Machine-learning estimates, not calculations

We ran ML-estimated HSE06 on a nearest-neighbor pair of sulfur replacing an oxygen atom and a magnesium atom occupying an aluminum site in α-Al2O3 (remark: shallow levels aren't counted) and found that its position of the +1/0 level above the VBM is 2.05 eV.

We ran ML-estimated HSE06 on a complex of substitutional Ge on the Si site and an empty Si lattice site at nearest-neighbour separation in diamond cubic Si (space group Fd-3m) and found that its Fermi-level-dependent binding energy at the valence band's top is 0.4 eV.